Surrogate-model predictions

When bcc V(100) on a cubic FeNi3(110) substrate is calculated with estimated r²SCAN+rVV10, the work of separation W_sep is 4.75 J m-2.